# Estimates from a network trained on simulations for possibly hypothetical materials (not first-principles results)

According to ML-r²SCAN+rVV10 with HSE06 band edges, a Cu(110) (Fm-3m) contact on Si2N2O(110) (Cmc21) (remark: this method failed a lab check) has an electron barrier of 4.0 eV. At the ML-r²SCAN level, Sr2ZnWO6 (Fm-3m) shows an electron effective mass of 1.9 electron masses. According to ML-r²SCAN, with HSE06's ε∞, BaMnWO6 (P312) has a static dielectric constant of 17. According to ML-DD-RSH-CAM, calcium-site niobium (Nb_Ca) in Ca2ZrO4 (Pbam) (remark: further charges may be stable) has a transition level above valence band (+1/0) of 5.6 eV. According to ML-r²SCAN+rVV10, a VN(100) (Fm-3m)/MgAg(110) (Pm-3m) junction (remark: this method failed a lab check) has a work of separation of 1.3 J/m². At the ML-r²SCAN level, amorphous ZrO2 covered by Co3In (remark: a learned potential made the glass) shows a unrelaxed work of separation of 0.6 J/m². According to ML-HSE06, zinc-site lithium (Li_Zn) in Zn2GeSnP4 (I-4) (remark: further charges may be stable) has a transition level above valence band (0/-1) of 0.0 eV. According to ML-r²SCAN, Ca15Ag2Au4 (C222) has a phonon-limited resistivity at 300 K of 41 μΩ cm. According to ML-HSE06, C9H14N4NiS4 (P-1) has an estimated band gap of 2.6 eV. At the ML-RPBE level, a (312)-oriented WRu5Si4 surface (P4/mmm) shows an adsorption energy of H by RPBE of -0.6 eV. According to ML-r²SCAN+rVV10, non-crystalline silicon titanium oxynitride (Si0.66Ti0.34O1.217N0.522) (remark: a learned potential made the glass) has a Young's modulus of 116 GPa. At the ML-r²SCAN level, the (010) surface of Al3Cr3H2F12 (Cm) shows an ionization energy of 4.4 eV. At the ML-RPBE level, a (0001)-oriented Al3Te2 surface (R-3m) shows an adsorption energy of CO by RPBE of 0.0 eV. At the ML-r²SCAN+rVV10 with HSE06 band edges level, monolayer Bi2Te3 in contact with TaSe2 (remark: this method failed a lab check) shows an electron barrier of 0.3 eV. At the ML-r²SCAN+rVV10 level, the (01-1) surface of RbCeTlBr3Cl3 (P1) shows a surface energy of 0.2 J/m². At the ML-r²SCAN level, Dy3HfCd3W9O32 (P1) shows an electronic permittivity of 5.2. According to ML-PBEsol, a (0001)-oriented Zr2B surface (R-3m) has a work function of 4.3 eV. At the ML-r²SCAN+rVV10 with HSE06 band edges level, a hydrogen interstitial defect (H_i) in Rb2Se2 (P-62m) (in the growth that favours it most) (remark: further charges may be stable) shows a formation energy with Fermi level in mid gap of 0.8 eV. According to ML-r²SCAN, ordered YMg0.2Zn0.8 (P4/mmm) has a shear modulus of 35 GPa. At the ML-r²SCAN and r²SCAN+rVV10 level, In2Te5 (Cc) shows a static dielectric constant of 30. At the ML-HSE06 level, K4VB2C4N6 (R-3) shows an electronic permittivity of 3.1. At the ML-r²SCAN level, non-crystalline Ge0.36Te0.34Sn0.3 (remark: a learned potential made the glass) shows a static dielectric constant of 37. According to ML-r²SCAN with HSE06 band edges, the ScSb/AlN(0001) interface (remark: this method failed a lab check) has an electron barrier of 2.4 eV. According to ML-r²SCAN with hybrid band edges, amorphous Al2Hf2O7 on GaAs (remark: a learned potential made the glass; this method failed a lab check) has an electron barrier of 2.3 eV.